Predictions of a model fitted to DFT for materials that may not exist (not simulated directly)

We ran ML-r²SCAN+rVV10 on orthorhombic NaLiZnGa2Te5 (space group P2_12_12_1) and found that its conduction-band effective mass is 0.3 m_e.
When AgV2F7 (space group P-1) is calculated with ML-r2SCAN, the conduction-band effective mass is 14 m_e.
When monoclinic SbH6CN3Cl3F3 (space group Cc) is calculated with ML-r²SCAN+rVV10, the conduction-band effective mass is 3 m_e.
When monoclinic KMg2ScO4 (space group P2/m) is calculated with ML-r²SCAN+rVV10, the conduction-band effective mass is 1.0 m_e.
When LaRh3O6 (space group Pnma) is calculated with ML-r2SCAN, the conduction-band effective mass is 1.9 m_e.
When monoclinic Ga(SH)Se (space group P2_1/m) is calculated with ML-r²SCAN+rVV10, the conduction-band effective mass is 0.4 m_e.
We ran ML-r2SCAN on monoclinic BaInBiO4 (space group P2_1/m) and found that its conduction-band effective mass is 1.0 m_e.
We ran ML-r2SCAN on trigonal RbFePd3O8 (space group P-3m1) and found that its conduction-band effective mass is 3 m_e.
We ran ML-r2SCAN on triclinic Sr4TiPtN4F2 (space group P1) and found that its conduction-band effective mass is 1.3 m_e.
We ran ML-r2SCAN on Cr2SiO4(TeO3) (space group P-1) and found that its conduction-band effective mass is 6 m_e.
When trigonal YSiBO5 (space group P3_121) is calculated with ML-r2SCAN, the conduction-band effective mass is 2.2 m_e.
When monoclinic bismuth thiochloride (space group Cm) is calculated with ML-r²SCAN+rVV10, the conduction-band effective mass is 0.4 m_e.